To the reader: each result here is what a machine-learned model estimates the named functional would give, not a calculation or measurement. Some random noise has been added.

We consider the La(111)/rock salt-type TaC(110) junction incorporating O at a dose of 8.3e14 cm^-2 (remark: not checked against measurements), for which the ML-estimated r2SCAN relaxed film-substrate work of separation is 3.28 J/m2.
ML-estimated r2SCAN+rVV10 puts the work of separation (relaxed separated slabs minus the joined interface, per unit area, with the impurity on its preferred side) for Ta-ended TaN(10-12) (tungsten carbide structure) covered first with O at 0.83 monolayer coverage and then with Ag(111) (remark: this method has passed no lab check, and failed one on pairs that react) at 0.45 J/m2.
When Na(110) in contact with C54-type TiSi2(001) across an interface containing C at 12.3 atoms per nm² (remark: not checked against measurements) is treated with ML-estimated r2SCAN, the interfacial work of separation (both surfaces relaxed, impurity retained by the one that binds it more strongly) is 1.0 J/m2.
Here the work of separation (relaxed, with the impurity staying on whichever surface gives the lower energy) for TiSi-ended Mn5Si3-type Ti5Si3(0001) coated with Cu(111), with 1.0e15 atoms/cm² of O at the boundary (remark: this method has passed no lab check, and failed one on pairs that react) is given by ML-estimated r2SCAN+rVV10 as 1.3 J/m2.
The ML-estimated r2SCAN number for the relaxed separation work of the Cu(111)/corundum-type Al2O3(11-20) junction incorporating an amount of Mn equivalent to 1/4 ML (remark: not checked against measurements) is 0.9 J/m2.
For the relaxed work of separation (cost per unit area of detaching the film, with the impurity on the more favourable face) for In(101) on tetragonal zirconia-type ZrO2(001) with 4.8e14 O atoms per square centimetre where the two meet (remark: not checked against measurements), the ML-estimated r2SCAN value is 0.8 J/m2.
System: Ag(111)/Ca-ended orthorhombic perovskite-type CaSnO3(010) with 1.1e15 atoms/cm² of F between film and substrate (remark: not checked against measurements); functional: ML-estimated r2SCAN; relaxed work of separation (impurity left on the energetically preferred surface): about 1.1 J/m2.
Modelling scheelite-type HfGeO4(001) coated with Au(001), with a sheet density of 8.5e14 C atoms per cm² at the boundary (remark: this method failed a lab check: a work of adhesion's change between two substrates) with ML-estimated r2SCAN+rVV10, one finds that the separation energy per unit area (after relaxation, impurity kept on the side that minimizes the energy) is 0.64 J/m2.
In the ML-estimated r2SCAN description of TaN-ended TaN(11-21) (ε-TaN structure) coated with Sb(0001), with O at 1.89 monolayer coverage at the boundary (remark: not checked against measurements), the work of separation is 0.1 J/m².
Property: work of separation (relaxed, with the impurity staying on whichever surface gives the lower energy); system: the Ta(110)/GaN(10-10) (wurtzite structure) boundary decorated with 0.89 ML of F (remark: this method failed its lab check); ML-estimated r2SCAN+rVV10 value: about 0.4 J/m2.
The ML-estimated r2SCAN result for the relaxed work of separation (cost per unit area of detaching the film, with the impurity on the more favourable face) of Sn(100) on CuAl2-type Mo2B(101) with 6.6 atoms/nm² of S where the two meet (remark: not checked against measurements) is about 0.2 J/m2.
Method: ML-estimated r2SCAN+rVV10; property: relaxed separation work; structure: Pd(111) in contact with wolframite-type ZnWO4(010) across an interface containing 11.0 atoms/nm² of O (remark: this method failed a lab check: a work of adhesion's change between two substrates); value: about 0.3 J/m2.
For a layer of NiAl(110) on a substrate of MoB(110) (α-MoB structure) with 9.8 atoms of Cl per square nanometre sandwiched between them (remark: not checked against measurements), the ML-estimated r2SCAN interfacial work of separation is about 0.4 J/m².
Note on the Re(0001)-on-TaN-ended ε-TaN-type TaN(11-21) interface carrying B at an areal density of 11.4 nm^-2 (remark: not checked against measurements): interfacial work of separation with ML-estimated r2SCAN is 3.9 J/m2.
